According to ML-DFT (r2SCAN), Dy2MgCo2 (space group R3m) has a compression modulus of 60 GPa.
According to ML-DFT (r2SCAN), BaBi2Ga2O7 (space group C2) has a compression modulus of 39.8 GPa.
According to ML-DFT (PBEsol), Ta3Co (space group Pm-3n) has a compression modulus of 233 GPa.
According to ML-DFT (r2SCAN), K3Ba12H35Ru3Pt (space group P-1) has a compression modulus of 33.5 GPa.
According to ML-r2SCAN+rVV10, ZnMn2Se4 (space group Fd-3m) has a compression modulus of 71 GPa.
At the ML-r2SCAN+rVV10 level, K2MgSiS4 (space group Pc) shows a compression modulus of 28.4 GPa.
According to ML-DFT (r2SCAN), Lu3Au3Bi4 (space group I-43d) has a compression modulus of 80 GPa.
According to ML-DFT (r2SCAN), LaPd2Sb (space group Cmcm) has a compression modulus of 98 GPa.
According to ML-r2SCAN+U, CaLa2PtO6 (space group R-3) has a compression modulus of 144 GPa.
At the ML-r2SCAN+rVV10 level, SrAuH3 (space group I4/mmm) shows a compression modulus of 49.4 GPa.
According to ML-DFT (r2SCAN), CaMgNb3FeAs3 (space group P3m1) has a compression modulus of 109 GPa.
According to ML-r2SCAN+rVV10, Ti3IrZn4Ga4In4 (space group P-43m) has a compression modulus of 105 GPa.
According to ML-DFT (r2SCAN), BaCu2 (space group P6/mmm) has a compression modulus of 44.4 GPa.
According to ML-DFT (PBEsol), Ir2Nb4Mn7 (space group R-3m) has a compression modulus of 262 GPa.
According to ML-DFT (r2SCAN), Cu7Ga8MoTe4Se12 (space group P1) has a compression modulus of 61 GPa.
According to ML-DFT (r2SCAN), Sc3S4 (space group C2/m) has a compression modulus of 72 GPa.